Surrogate-model predictions

* Fm-3m Al(100)/P21/m Ir4Si5(001) interface: estimated r2SCAN+rVV10 interface separation energy 2.9 J/m^2
* Fm-3m Au(111)/Pna21 LiB3O5(210) interface: estimated r2SCAN+rVV10 (remark: this method failed a lab check: work of separation) interface separation energy 0.5 J/m^2
* Pm-3m SrMg(111) on Pm-3n Mo3Ge(111): estimated r2SCAN+rVV10 interface separation energy 2.4 J/m^2
* Fm-3m ThN(111) on Pm-3m TiIr3(110): estimated r2SCAN+rVV10 interface separation energy 4.9 J/m^2
* Pnnm CuSe2(010) on Im-3m Ta(100): estimated r2SCAN+rVV10 interface separation energy 4.1 J/m^2
* Fd-3m YNi2(110)/Pm-3m ScAl3(111) interface: estimated r2SCAN+rVV10 interface separation energy 3.5 J/m^2
* Fm-3m LuS(100)/I4/mmm Bi2O2Se(101) interface: estimated r2SCAN+rVV10 (remark: this method failed a lab check: work of separation) interface separation energy 1.6 J/m^2
* Im-3m Fe(111)/P63/mmc Os(0001) interface: estimated r2SCAN+rVV10 interface separation energy 4.5 J/m^2
* P63/mmc MoSe2(0001)/I4/mmm Ba2ZrO4(110) interface: estimated r2SCAN+rVV10 interface separation energy 0.4 J/m^2
* I41/amd Sn(110)/Fm-3m LuN(100) interface: estimated r2SCAN+rVV10 (remark: this method failed a lab check: work of separation) interface separation energy 0.9 J/m^2
* R-3 Ba2BiSbO6(11-20)/P-4m2 InGaAs2(100) [zincblende (110)] interface: estimated r2SCAN+rVV10 interface separation energy 0.9 J/m^2
* P-6m2 InSe(0001)/P-3m1 MgI2(0001) interface: estimated r2SCAN+rVV10 interface separation energy 0.2 J/m^2
* P63/mmc GaS(0001)/R-3m Bi2Se3(0001) interface: estimated r2SCAN+rVV10 interface separation energy 0.2 J/m^2
* I4/m Ga2Te5(100)/P-3m1 AgScSe2(10-10) interface: estimated r2SCAN+rVV10 interface separation energy 0.3 J/m^2
* Cmcm Ca3VN3(001)/Pnnm RuP2(010) interface: estimated r2SCAN+rVV10 interface separation energy 1.8 J/m^2
* Pm-3m YPt3(100)/Fd-3m LuRh2(100) interface: estimated r2SCAN+rVV10 interface separation energy 4.6 J/m^2
* Pm-3n W(110)/Fd-3m MgCu2(100) interface: estimated r2SCAN+rVV10 interface separation energy 3.8 J/m^2
* Cmc21 Bi2GeO5(100)/C2221 Y3TaO7(010) interface: estimated r2SCAN+rVV10 interface separation energy 1.6 J/m^2
* P63/m Nb3Te4(10-10)/Fd-3m ZrMo2(100) interface: estimated r2SCAN+rVV10 interface separation energy 2.4 J/m^2
* Au(001) on Y-ended YB2(0001) (aluminium diboride structure): estimated r2SCAN+rVV10 (remark: this method has passed no lab check, and failed one on pairs that react) work of interfacial separation per unit area 3.5 J/m^2
* P6/mmm La10Si8O3(10-10)/R-3c ZnCO3(10-14) interface: estimated r2SCAN+rVV10 (remark: this method failed a lab check: work of separation) interface separation energy 1.2 J/m^2
* Fm-3m Pt(110)/I41/a SrMoO4(001) interface: estimated r2SCAN+rVV10 (remark: this method failed a lab check: work of separation) interface separation energy 1 J/m^2
* Pnma TiB(101)/P63/m AcCl3(10-10) interface: estimated r2SCAN+rVV10 (remark: this method failed a lab check: work of separation) interface separation energy 1 J/m^2
* I4/mmm TiAl3(112) on P-6m2 WC(11-20): estimated r2SCAN+rVV10 interface separation energy 4.4 J/m^2